To the reader: each result here is what a machine-learned model estimates the named functional would give, not a calculation or measurement. Some random noise has been added.

Using estimated HSE06, we find that the binding energy for substitutional C adjacent to Mn on a host lattice site in germanium (remark: all defects neutral) is about 0.8 eV.
Estimated interstitial-to-cluster binding energy for the defect in silicon made by adding an interstitial Zr atom to the Sb2V complex (remark: all defects neutral) (estimated HSE06): about 2.4 eV.
Within the estimated HSE06 approximation, the neutral-pair binding energy for interstitial Ru with a single S atom replacing Ge as its nearest neighbour in SiGe, ordered as zinc blende (the real alloy is random) takes the value about 1.6 eV.
Estimated HSE06 | SiGe containing the Re-on-Si substitution and one S atom in place of a host Ge atom as nearest neighbours | defect-pair binding energy (all species neutral, positive for attraction) | 2.20 eV
[estimated HSE06] The defect-defect binding energy for substitutional Ag on the Ge site and a single Se atom replacing Ge on neighbouring sites in SiGe (remark: all defects neutral) is about 1.1 eV.
Here the defect-pair binding energy (all species neutral, positive for attraction) for Co substituting for Ge with an extra Li atom between lattice sites as its nearest neighbour in germanium is given by estimated HSE06 as 1.3 eV.
The table lists the estimated HSE06 neutral binding energy (referenced to the two isolated neutral defects, positive if pairing is favoured) for vanadium at an interstitial site in the first coordination shell of substitutional Sn in silicon as about 0.66 eV.
What does estimated HSE06 give for the defect-pair binding energy (all species neutral, positive for attraction) of the nearest-neighbour configuration of substitutional Ag on the Si site and the Cu_i defect in SiGe, ordered as zinc blende (the real alloy is random)? 1.39 eV.
